Values estimated by a neural network for materials that may not exist (not first-principles results)

ML-r2SCAN+rVV10 gives Immm Na2PtO2(011) on Cmcm Ta3N5(110) (remark: this method failed a lab check) a work of interfacial separation of 1.27 J/m^2. ML-r2SCAN with HSE06 band edges predicts that YCu₂ in contact with diamond (110) (remark: this method failed a lab check) has an electron Schottky barrier of 4.15 eV.